Learned estimates of DFT results.

Compound; Space group; Method; Effective hole mass parallel to the ab plane [m0]
K2NaCrH6; P-3m1; ML-DFT-r2SCAN; 48
Ca4H6O; P42/nmc; ML-DFT-r2SCAN; 4.0
ZnYCuFeO5; P4mm; ML-r²SCAN+U; 0.43
RbLiCdClF3; I4mm; ML-DFT-r2SCAN; 2.13
ZnZrTeO6; P-31c; ML-r²SCAN+U; 6.6
CaMn2N2; P-3m1; ML-r²SCAN+rVV10; 0.97
La2CI2; P-3m1; ML-r²SCAN+rVV10; 1.13
Cs2SrSnS4; R3c; ML-DFT-r2SCAN; 3.3
KNa2YbCl6; R3; ML-r²SCAN+rVV10; 16.5
TlMgScCl6; P-31c; ML-r²SCAN+rVV10; 1.14
KSr3SbO6; R-3c; ML-DFT-r2SCAN; 5.0
Cs3Mg2SnF9; P-3m1; ML-DFT-r2SCAN; 3.5
RaPb2TeSe2; P-3m1; ML-r²SCAN+rVV10; 0.35
VCd7Cl19; P3m1; ML-r²SCAN+rVV10; 4.4
Fr2BaP2O7; I4/mmm; ML-DFT-r2SCAN; 3.9
Mg2Fe3RhO8; R-3m; ML-r²SCAN+U; 3.5
In2YCl6; R-3; ML-r²SCAN+rVV10; 4.0
Cs3Sc(PO4)2; P-3m1; ML-DFT-r2SCAN; 5.5
Y5Co3O12Cl; P63; ML-r²SCAN+U; 16.5
RbK2BiBr6; R3; ML-r²SCAN+rVV10; 13.0
Rb2ZrI4Br2; I4/mmm; ML-r²SCAN+rVV10; 0.99
Li2La2Ge3O10; I4/mmm; ML-DFT-r2SCAN; 2.50
KAgMoO4; P31c; ML-DFT-r2SCAN; 5.7
ZnMgPdF6; P-31c; ML-r²SCAN+U; 16.2